Output of a DFT surrogate (not calculations)

crystal	space group	case	functional	lattice thermal conductivity in 100 nm grains [W/(m K)]
B$_4$Ca$_5$F$_2$O$_{10}$	C2/c	at 300 K	ML-DFT-r2SCAN	1.3
GaO$_8$P$_2$Y	I$\bar{4}$m2	at 300 K	ML-DFT-r2SCAN	5
Ca2BiSbO6	Cmc21	at 300 K	ML-DFT-r2SCAN	1.3
AgAlGa$_2$S$_6$	C2/c	at 300 K	ML-DFT-r2SCAN	1.2
AgZnPdF6	C2/c	at 300 K	ML-DFT-r2SCAN	1.3
BaSeZn	P6$_3$/mmc	at 300 K	ML-r²SCAN+rVV10	2.5
IrO$_6$SiV	P312	at 300 K	ML-r²SCAN+U	12
Ca$_2$CdSe$_9$Zn$_6$	P2$_1$2$_1$2	at 300 K	ML-DFT-r2SCAN	1.3
ClErO$_3$Ra$_2$	P4/nmm	at 300 K	ML-DFT-r2SCAN	1.8
Ba4SiBiSbP30	Cmmm	at 300 K	ML-r²SCAN+rVV10	0.9
AsF$_5$	C2/c	at 300 K	ML-r²SCAN+rVV10	1.2
FeGa2TeS3	P1	at 300 K	ML-r²SCAN+rVV10	3.5
Ga$_4$Li$_3$NaO$_{24}$Te$_8$	I$\bar{4}$2d	at 300 K	ML-DFT-r2SCAN	1.5
F$_6$HgSn	R$\bar{3}$	at 300 K	ML-DFT-r2SCAN	1.4
Na6Sr3ScFe2O12	P2/c	at 300 K	ML-r²SCAN+U	1.9
HgCd7Te8	F-43m	at 300 K	ML-r²SCAN+rVV10	1.1
BaCO3	C2/c	at 300 K	ML-DFT-r2SCAN	1.3
Cs$_2$PtS$_2$	Immm	at 300 K	ML-r²SCAN+rVV10	2.4
As$_2$Cs$_2$InNa	Ibam	at 300 K	ML-r²SCAN+rVV10	1.0
MgS$_5$Zn$_4$	I$\bar{4}$m2	at 300 K	ML-DFT-r2SCAN	7
Ca$_3$MnO$_6$Sr	Pbcm	at 300 K	ML-r²SCAN+U	3.2
As$_3$SbSe$_6$	P$\bar{1}$	at 300 K	ML-DFT-r2SCAN	0.6
Ca$_2$GeS$_4$	Cmmm	at 300 K	ML-DFT-r2SCAN	3.8
LiK3Ir2O6	C2/m	at 300 K	ML-DFT-r2SCAN	2.1